Machine-learning estimates, not calculations

Task: estimate the ML-predicted r²SCAN+rVV10 result for Ir(001) on MoN(10−10) (δ-MoN structure) (remark: this method has passed no lab check, and failed one on pairs that react).
Answer: work of separation 3.82 J/m²

Task: estimate the ML-predicted r²SCAN+rVV10 result for LiF (100) grown on AlInP2 (100) [zincblende (110)].
Answer: work of separation 0.31 J/m²

Task: estimate the ML-predicted r²SCAN+rVV10 result for Ba(110) on NiSi(210) (MnP structure) (remark: this method has passed no lab check, and failed one on pairs that react).
Answer: work of separation 2.3 J/m²

Task: estimate the ML-predicted r²SCAN+rVV10 result for Pm-3m LuMg(110) on Fm-3m TiC(100).
Answer: work of separation 2.92 J/m²